Estimates for ideal, clean interfaces

a film of LiTl (111) (Pm-3m) on Mo3B2 (110) (P4/mbm) was studied in ML-r2SCAN+rVV10, where its work of separation equals 2.6 J/m². Within ML-r2SCAN+rVV10, a film of Ta2C (10-10) (P-3m1) on TaON (100) (P2_1/c) (remark: this method failed a lab check: work of separation) is found to have a work of separation of 3.2 J/m². Within ML-r2SCAN+rVV10, a film of YIr2 (110) (Fd-3m) on Ti2AlC (0001) (P6_3/mmc) is found to have a work of separation of 4.9 J/m². a film of NdPt2 (111) (Fd-3m) on Li3Sb (100) (Fm-3m) was studied in ML-r2SCAN+rVV10 (remark: this method failed a lab check: work of separation), where its work of separation equals 2 J/m². Within ML-r2SCAN+rVV10, P63mc MoN(10-10) on Pm-3m ZrRh3(110) is found to have a work of separation of 3.9 J/m². a film of PdHg (110) (P4/mmm) on TiSi2 (021) (Cmcm) was studied in ML-r2SCAN+rVV10, where its work of separation equals 2.3 J/m². a film of CuSe2 (101) (Pnnm) on In (101) (I4/mmm) was studied in ML-r2SCAN+rVV10, where its work of separation equals 0.9 J/m². Within ML-r2SCAN+rVV10, P4/mmm MnIr(112) on Imma BaAg2(011) is found to have a work of separation of 2.1 J/m². a film of NiB (010) (Cmcm) on FeB (110) (Pnma) was studied in ML-r2SCAN+rVV10, where its work of separation equals 2.9 J/m². a film of CoCr2O4 (100) (Fd-3m) on CuGaO2 (01-12) (R-3m) was studied in ML-r2SCAN+rVV10, where its work of separation equals 1.8 J/m². a film of PdGa (100) (P2_13) on Ag2O (100) (Pn-3m) was studied in ML-r2SCAN+rVV10 (remark: this method failed a lab check: work of separation), where its work of separation equals 2.6 J/m². a film of NiSb2 (010) (Pnnm) on TiAl3 (001) (I4/mmm) was studied in ML-r2SCAN+rVV10, where its work of separation equals 2.3 J/m².